# Neural-network predictions for materials that may not exist

Calculations on triclinic As2BaF12 (space group P-1) with ML-hybrid DFT (HSE06) yield an electronic permittivity of 2.05.

With ML-HSE06, on the structure from r2SCAN+U, we obtain for Mg2GeV2O8 (space group Cmce) an electronic permittivity of 3.89.

Calculations on triclinic BaF12HfK2Ni (space group P-1) with ML-hybrid DFT (HSE06) yield an electronic permittivity of 2.33.

Calculations on CuGeAs2O7 (space group C2/m) with ML-r2SCAN+U and HSE06 yield an electronic permittivity of 3.43.

With ML-DFT (r2SCAN), we obtain for orthorhombic Be4O5Sr (space group Cmm2) an electronic permittivity of 3.05.

With ML-hybrid DFT (HSE06), we obtain for orthorhombic Cu3F2TaTe2 (space group Cmm2) an electronic permittivity of 7.18.

With ML-DFT (r2SCAN), we obtain for tetragonal Pr3RhTe4 (space group P-4b2) an electronic permittivity of 13.9.

With ML-DFT (r2SCAN), we obtain for monoclinic Br11Ca2H3SSr3 (space group Cm) an electronic permittivity by r2SCAN of 3.03.

With ML-hybrid DFT (HSE06), we obtain for Cs12Rb2Pb4S11 (space group C2/c) an electronic permittivity of 3.75.

Calculations on rhombohedral HfMgO6W (space group R3) with ML-DFT (r2SCAN) yield an electronic permittivity of 4.59.

Calculations on NiH2P3O10·2H2O (space group P2/c) with ML-hybrid DFT (HSE06) yield an electronic permittivity of 2.44.

Calculations on tetragonal Ba3MgS4 (space group P4/mmm) with ML-DFT (r2SCAN) yield an electronic permittivity of 4.69.

Calculations on tetragonal Au4Br2Cs3K3 (space group P-42m) with ML-DFT (r2SCAN) yield an electronic permittivity of 3.99.

Calculations on BeAl4ZnTe4Se4 (space group P-6m2) with ML-hybrid DFT (HSE06) yield an electronic permittivity of 6.17.

Calculations on monoclinic AgLi2O21P4Sb3Se2 (space group C2) with ML-r2SCAN+U and HSE06 yield an electronic permittivity of 3.18.

With ML-DFT (r2SCAN), we obtain for tetragonal BN4PZn2 (space group I-4) an electronic permittivity by r2SCAN of 5.05.